Estimated by a model fitted to DFT

formula	method	remark	result
BaTe<sub>2</sub>(112) covered by SiO<sub>2</sub>(100) [P4<sub>1</sub>2<sub>1</sub>2]	surrogate r2SCAN+rVV10	-	ideal work of separation (W<sub>sep</sub>) 1.8 J/m^2
Fd-3m LuRh2(110) on P63/mmc Ta2GaC(0001)	surrogate r2SCAN+rVV10	-	ideal work of separation (W<sub>sep</sub>) 5 J/m^2
R-3 La4Ti3O12(0001) on Pn-3m SiC2N4(111)	surrogate r2SCAN+rVV10	-	ideal work of separation (W<sub>sep</sub>) 1.5 J/m^2
CsN<sub>3</sub>(100) covered by GeS<sub>2</sub>(001)	surrogate r2SCAN+rVV10	-	ideal work of separation (W<sub>sep</sub>) 0.2 J/m^2
MgTe<sub>2</sub>(110) covered by FeNi(100)	surrogate r2SCAN+rVV10	this method failed a lab check: work of separation	ideal work of separation (W<sub>sep</sub>) 1.9 J/m^2
I4/mcm Ta5Si3(211) on R-3m YOF(01-12)	surrogate r2SCAN+rVV10	this method failed a lab check: work of separation	ideal work of separation (W<sub>sep</sub>) 1.5 J/m^2
CuAu(101)/matlockite-structured LaOCl(001)	surrogate r2SCAN+rVV10	this method failed a lab check: a work of adhesion's change between two substrates	separation work 0.5 J/m^2
Ti<sub>2</sub>C(111) covered by VB<sub>2</sub>(10-11)	surrogate r2SCAN+rVV10	-	ideal work of separation (W<sub>sep</sub>) 4.9 J/m^2